Machine-learning estimates, not calculations

formula, functional, remark, result
F-43m BeS(111)A covered by P6/mmm NbAu2(10-10), ML-estimated r²SCAN+rVV10, this method failed a lab check: work of separation, work of separation (WoS) 2.06 J m⁻²
Cmcm InPO4(010) covered by I222 Ag2BaSnSe4(010), ML-estimated r²SCAN+rVV10, -, work of separation (WoS) 0.46 J m⁻²
Pm-3m TlCl(110) on Pm-3m KMgH3(110), ML-estimated r²SCAN+rVV10, -, work of separation (WoS) 0.7 J m⁻²
Pnma GdScO3(001) on R-3m NaInS2(10-14), ML-estimated r²SCAN+rVV10, -, work of separation (WoS) 0.94 J m⁻²
Pm-3m BaZrO3(100) covered by I4/mmm ZrH2(101), ML-estimated r²SCAN+rVV10, this method failed a lab check: work of separation, work of separation (WoS) 1.44 J m⁻²
P4/nmm LaOF(001) covered by Pnma IrSi(011), ML-estimated r²SCAN+rVV10, this method failed a lab check: work of separation, work of separation (WoS) 0.99 J m⁻²
F-43m CuI(100) covered by Fm-3m Pb(110), ML-estimated r²SCAN+rVV10, this method failed a lab check: work of separation, work of separation (WoS) 0.49 J m⁻²
Fm-3m ThGe(100) covered by I-43m Pd16S7(110), ML-estimated r²SCAN+rVV10, -, work of separation (WoS) 2.77 J m⁻²
Pnma PtGe(001) covered by Im-3m Nb(110), ML-estimated r²SCAN+rVV10, -, work of separation (WoS) 3.65 J m⁻²
F-43m SiGe(110) covered by Fm-3m Rb2S(110), ML-estimated r²SCAN+rVV10, -, work of separation (WoS) 0.88 J m⁻²
Fm-3m NaBr(100) covered by Im-3 IrAs3(110), ML-estimated r²SCAN+rVV10, -, work of separation (WoS) 0.44 J m⁻²
Pm-3m SrHg(110) covered by P63/mmc Mg(0001), ML-estimated r²SCAN+rVV10, -, work of separation (WoS) 1.25 J m⁻²
P-3m1 MgI2(0001) covered by Pnma IrGe(011), ML-estimated r²SCAN+rVV10, this method failed a lab check: work of separation, work of separation (WoS) 0.36 J m⁻²
Fe(110)/OsO2(110), ML-estimated r²SCAN+rVV10, "this method has passed no lab check, and failed one on pairs that react", interfacial cleavage energy 3.42 J m⁻²
Fm-3m HgF2(111) covered by I4/mmm TaNi2(110), ML-estimated r²SCAN+rVV10, this method failed a lab check: work of separation, work of separation (WoS) 3.23 J m⁻²
Tl(0001)/PbWO4(101), ML-estimated r²SCAN+rVV10, this method failed a lab check: a work of adhesion's change between two substrates, interfacial cleavage energy 0.45 J m⁻²
P42/mnm NiF2(110) covered by I4/mmm TaNi2(112), ML-estimated r²SCAN+rVV10, this method failed a lab check: work of separation, work of separation (WoS) 1.3 J m⁻²
P31c Ge3N4(10-10) covered by Im-3m Ta(100), ML-estimated r²SCAN+rVV10, this method failed a lab check: work of separation, work of separation (WoS) 4.38 J m⁻²
F-43m TiPtSn(100) covered by Pm-3m VTc(100), ML-estimated r²SCAN+rVV10, this method failed a lab check: work of separation, work of separation (WoS) 3.36 J m⁻²
Fm-3m Ca(100) covered by Pm-3m ScPt3(110), ML-estimated r²SCAN+rVV10, -, work of separation (WoS) 3.76 J m⁻²
Pnma Cd2GeAs4(001) covered by P63mc CdSe(11-20), ML-estimated r²SCAN+rVV10, -, work of separation (WoS) 0.43 J m⁻²
P4/mmm FePt(101) covered by P6/mmm NbAu2(11-20), ML-estimated r²SCAN+rVV10, -, work of separation (WoS) 3.74 J m⁻²
Zr(0001) on WO2(100) (tugarinovite structure), ML-estimated r²SCAN+rVV10, "this method has passed no lab check, and failed one on pairs that react", interfacial cleavage energy 3.4 J m⁻²
R-3c NdAlO3(10-14) covered by Pm-3n Nb3Pt(110), ML-estimated r²SCAN+rVV10, this method failed a lab check: work of separation, work of separation (WoS) 2.5 J m⁻²